Estimated by a model fitted to DFT

When a monoclinic Sr2B2O5(001)/tetragonal InGaSb2(100) [zincblende (110)] stack is calculated with ML-predicted r²SCAN+rVV10, the work of separation is 0.46 J/m².

We ran ML-predicted r²SCAN+rVV10 on a tetragonal NbPd3(001)/rhombohedral PdCoO2(01-15) stack and found that its work of separation is 3.99 J/m².

We ran ML-predicted r²SCAN+rVV10 on the Ti-terminated orthorhombic perovskite-type CaTiO3(010)–Rh(111) interface (remark: this method failed a lab check: a work of adhesion's change between two substrates) and found that its work of separation is 1.6 J/m².

We ran ML-predicted r²SCAN+rVV10 on a cubic Ni(111)/tetragonal TeO2(100) stack (remark: this method failed a lab check: work of separation) and found that its work of separation is 0.98 J/m².

We ran ML-predicted r²SCAN+rVV10 on a hexagonal C(0001)/hexagonal CdSe(10-10) stack (remark: this method failed a lab check: work of separation) and found that its work of separation is 0.24 J/m².

We ran ML-predicted r²SCAN+rVV10 on Pm-3m Ti3AlN(100) on F-43m BeTe(100) (remark: this method failed a lab check: work of separation) and found that its work of separation is 2 J/m².

We ran ML-predicted r²SCAN+rVV10 on Pm-3m YZn(110) on Cmcm Pd3Te2(010) and found that its work of separation is 2.77 J/m².

When an orthorhombic IrGe(001)/cubic CuBr(110) stack is calculated with ML-predicted r²SCAN+rVV10 (remark: this method failed a lab check: work of separation), the work of separation is 0.97 J/m².

We ran ML-predicted r²SCAN+rVV10 on a tetragonal MnGa(001)/tetragonal MoSi2(001) stack and found that its work of separation is 3.55 J/m².

When Pm-3m YbHg(110) on P-6m2 TaN(10-10) is calculated with ML-predicted r²SCAN+rVV10, the work of separation is 2.01 J/m².

We ran ML-predicted r²SCAN+rVV10 on a trigonal BaMg2Bi2(10-11)/tetragonal Cs2HgO2(110) stack and found that its work of separation is 0.7 J/m².

When an orthorhombic RuB2(001)/cubic LiTl(111) stack is calculated with ML-predicted r²SCAN+rVV10, the work of separation is 2.37 J/m².

When a tetragonal TiAl(110)/orthorhombic TiB(101) stack is calculated with ML-predicted r²SCAN+rVV10, the work of separation is 3.86 J/m².

We ran ML-predicted r²SCAN+rVV10 on a hexagonal Zn(0001)/monoclinic Ti8Se3(001) stack and found that its work of separation is 2.12 J/m².

We ran ML-predicted r²SCAN+rVV10 on Pm-3m LaPb3(110) on Pnma SrHfO3(001) (remark: this method failed a lab check: work of separation) and found that its work of separation is 1.09 J/m².

When an orthorhombic HfTe5(010)/cubic Fe(111) stack is calculated with ML-predicted r²SCAN+rVV10, the work of separation is 1.57 J/m².

When a tetragonal Mg2NF(100)/rhombohedral Ba2BiSbO6(10-11) stack is calculated with ML-predicted r²SCAN+rVV10, the work of separation is 0.94 J/m².

When an orthorhombic Ag2GeS3(010)/orthorhombic BaAu2P4(011) stack is calculated with ML-predicted r²SCAN+rVV10, the work of separation is 0.99 J/m².

When a trigonal PdTe2(0001)/hexagonal WSe2(0001) stack is calculated with ML-predicted r²SCAN+rVV10 (remark: this method failed a lab check: work of separation), the work of separation is 0.33 J/m².

We ran ML-predicted r²SCAN+rVV10 on an orthorhombic TlI(001)/cubic LiZnP(110) stack and found that its work of separation is 0.58 J/m².

We ran ML-predicted r²SCAN+rVV10 on a tetragonal Sn(110)/rhombohedral Ti2O3(11-20) stack and found that its work of separation is 0.95 J/m².

When an orthorhombic CuTe(001)/hexagonal YB2(10-10) stack is calculated with ML-predicted r²SCAN+rVV10, the work of separation is 1.84 J/m².

We ran ML-predicted r²SCAN+rVV10 on a cubic LaMg2(111)/cubic KCl(100) stack (remark: this method failed a lab check: work of separation) and found that its work of separation is 0.27 J/m².

When I4/mmm TaNi2(112) on P63/mmc Pm(0001) is calculated with ML-predicted r²SCAN+rVV10, the work of separation is 3.67 J/m².